{"compound": "amorphous ZrO₂-SrO-La₂O₃-Nb₂O₅ (34.4 mol% SrO, 8.3 mol% La₂O₃ and 2.8 mol% Nb₂O₅, balance ZrO₂)", "method": "ML-r2SCAN+rVV10", "remark": "a learned potential made the glass", "density ρ [g/cc]": 5.17}
{"compound": "amorphous Si64Al36 oxynitride with 50% N", "method": "ML-r2SCAN+rVV10", "remark": "a learned potential made the glass", "density ρ [g/cc]": 2.91}
{"compound": "amorphous Si86B14 oxynitride with 7% N", "method": "ML-r2SCAN+rVV10", "remark": "a learned potential made the glass", "density ρ [g/cc]": 2.20}
{"compound": "Ti₆₉Ir₃₁ glass", "method": "ML-r2SCAN", "remark": "a learned potential made the glass", "density ρ [g/cc]": 9.64}
{"compound": "amorphous ZnO-In₂O₃-GeO₂ (16.3 mol% In₂O₃ and 9.3 mol% GeO₂, balance ZnO)", "method": "ML-r2SCAN+rVV10", "remark": "a learned potential made the glass", "density ρ [g/cc]": 5.92}
{"compound": "amorphous Mg85P15 oxide", "method": "ML-r2SCAN+rVV10", "remark": "a learned potential made the glass", "density ρ [g/cc]": 2.96}
{"compound": "amorphous Ti58Nb42 oxide", "method": "ML-r2SCAN+rVV10", "remark": "a learned potential made the glass", "density ρ [g/cc]": 4.21}
{"compound": "amorphous As₅₂S₂₉Se₁₉", "method": "ML-r2SCAN+rVV10", "remark": "a learned potential made the glass", "density ρ [g/cc]": 3.84}